Properties predicted by machine learning for real and hypothetical materials.

Calculations on the a-SiO2/a-HfO2 heterostructure with a ternary oxide interlayer of 75 cation% Al and 25 cation% Sm with ML-r2SCAN (remark: a learned potential made the glass; this method failed a lab check; the HfO2 is largely crystalline) yield a gate threshold voltage shift of -0.08 V.

With ML-r2SCAN, we obtain for amorphous SiO2/HfO2 with an oxide layer of 75% Dy and 25% C (remark: a learned potential made the glass; this method failed a lab check; the HfO2 is largely crystalline) a gate threshold voltage shift of -0.38 V.

Calculations on the a-SiO2/a-HfO2 heterostructure with a ternary oxide interlayer of 50 cation% La and 50 cation% V with ML-r2SCAN (remark: a learned potential made the glass; this method failed a lab check; the HfO2 is largely crystalline) yield a gate threshold voltage shift of -0.39 V.

Calculations on the a-SiO2/a-HfO2 heterostructure with a ternary oxide interlayer of 50 cation% Ba and 50 cation% Lu with ML-r2SCAN (remark: a learned potential made the glass; this method failed a lab check; the HfO2 is largely crystalline) yield a gate threshold voltage shift of -0.87 V.

Calculations on the a-SiO2/a-HfO2 heterostructure with a ternary oxide interlayer of 75 cation% Al and 25 cation% Li with ML-r2SCAN (remark: a learned potential made the glass; this method failed a lab check; the HfO2 is largely crystalline) yield a gate threshold voltage shift of -0.29 V.

Calculations on the a-SiO2/a-HfO2 heterostructure with a ternary oxide interlayer of 75 cation% Pm and 25 cation% La with ML-r2SCAN (remark: a learned potential made the glass; this method failed a lab check; the HfO2 is largely crystalline) yield a gate threshold voltage shift of -0.58 V.

Calculations on the a-SiO2/a-HfO2 heterostructure with a ternary oxide interlayer of 75 cation% Ga and 25 cation% Li with ML-r2SCAN (remark: a learned potential made the glass; this method failed a lab check; the HfO2 is largely crystalline) yield a gate threshold voltage shift of -0.30 V.

Calculations on amorphous SiO2/HfO2 with an oxide layer of 75% B and 25% Pr with ML-r2SCAN (remark: a learned potential made the glass; this method failed a lab check; the HfO2 is largely crystalline) yield a gate threshold voltage shift of -0.33 V.

With ML-r2SCAN, we obtain for the a-SiO2/a-HfO2 heterostructure with a ternary oxide interlayer of 75 cation% Tl and 25 cation% Nb (remark: a learned potential made the glass; this method failed a lab check; the HfO2 is largely crystalline) a gate threshold voltage shift of -0.98 V.

With ML-r2SCAN, we obtain for the a-SiO2/a-HfO2 heterostructure with a ternary oxide interlayer of 75 cation% P and 25 cation% Ra (remark: a learned potential made the glass; this method failed a lab check; the HfO2 is largely crystalline) a gate threshold voltage shift of -0.76 V.

Calculations on amorphous SiO2/HfO2 with an oxide layer of 75% In and 25% Al with ML-r2SCAN (remark: a learned potential made the glass; this method failed a lab check; the HfO2 is largely crystalline) yield a gate threshold voltage shift of -0.10 V.

Calculations on the a-SiO2/a-HfO2 heterostructure with a ternary oxide interlayer of 75 cation% In and 25 cation% Eu with ML-r2SCAN (remark: a learned potential made the glass; this method failed a lab check; the HfO2 is largely crystalline) yield a gate threshold voltage shift of -0.22 V.

With ML-r2SCAN, we obtain for the a-SiO2/a-HfO2 heterostructure with a ternary oxide interlayer of 50 cation% Sm and 50 cation% V (remark: a learned potential made the glass; this method failed a lab check; the HfO2 is largely crystalline) a gate threshold voltage shift of -0.29 V.

Calculations on an amorphous SiO2–HfO2 dielectric stack whose uranium oxide interlayer contains 3.6×10¹⁴ cations per square centimetre with ML-r2SCAN (remark: a learned potential made the glass; this method failed a lab check; the HfO2 is largely crystalline) yield a gate threshold voltage shift of -0.26 V.

Calculations on the a-SiO2/a-HfO2 heterostructure with a ternary oxide interlayer of 75 cation% V and 25 cation% Sn with ML-r2SCAN (remark: a learned potential made the glass; this method failed a lab check; the HfO2 is largely crystalline) yield a gate threshold voltage shift of -0.18 V.

With ML-r2SCAN, we obtain for the a-SiO2/a-HfO2 heterostructure with a ternary oxide interlayer of 50 cation% Ce and 50 cation% Sc (remark: a learned potential made the glass; this method failed a lab check; the HfO2 is largely crystalline) a gate threshold voltage shift of -0.38 V.